# Approximate values from a learned model for real and hypothetical materials (not calculations)

Task: estimate the ML-r2SCAN+rVV10 result for Au4Ni4LiPGe2 [Imma, #74].
Answer: predicted band gap 0.0 eV

Task: estimate the ML-r2SCAN+rVV10 result for CdGdRbSe3 [Cmcm, #63].
Answer: predicted band gap 2.5 eV

Task: estimate the ML-r2SCAN result for RhNiLa2 [P21/m, #11].
Answer: predicted band gap 0.0 eV

Task: estimate the ML-r2SCAN result for Cr3FeCo4 [I4/mmm].
Answer: predicted band gap 0.0 eV

Task: estimate the ML-r2SCAN+rVV10 result for C26H22N4O10Fe2 [P-1, #2].
Answer: predicted band gap 1.8 eV

Task: estimate the ML-r2SCAN result for CoV2H [I-4m2, #119].
Answer: predicted band gap 0.0 eV

Q: What does ML-PBEsol give for RuPd4La [Cmmm, #65]?
A: The predicted band gap is 0.0 eV.

Task: estimate the ML-r2SCAN+rVV10 result for AgIrBa2N [P4/mmm, #123].
Answer: predicted band gap 0.0 eV

Task: estimate the ML-r2SCAN result for Pt4IrCo4 [C2/m, #12].
Answer: predicted band gap 0.0 eV

Q: What does ML-r2SCAN give for CaLa2SbN [P4/mmm]?
A: The predicted band gap is 0.0 eV.

Q: What does ML-r2SCAN+rVV10 give for TbPu2Se3 [P-3m1] (remark: 4f levels left out)?
A: The predicted band gap is 0.0 eV.

Task: estimate the ML-r2SCAN result for La2NF [P4/mmm].
Answer: predicted band gap 0.0 eV